# A fitted model's guesses for materials that may not exist

TiBeSbIr3 [Pmn21] by ML-r2SCAN => θD 336 K